A fitted model's guesses for real and hypothetical materials

Calculations on AuCuPt2Zr4 (R-3m) with ML-r2SCAN meta-GGA yield an absorptive part of the interband relative permittivity at 3 eV of 8.0.
Calculations on GeAu2 (I4/mmm) with ML-r2SCAN meta-GGA yield an absorptive part of the interband relative permittivity at 3 eV of 11.4.
Calculations on AlNa2Sn (C222) with ML-r2SCAN meta-GGA yield an absorptive part of the interband relative permittivity at 3 eV of 15.8.
Calculations on Al5Ir3La2 (Ibam) with ML-r2SCAN meta-GGA yield an absorptive part of the interband relative permittivity at 3 eV of 13.4.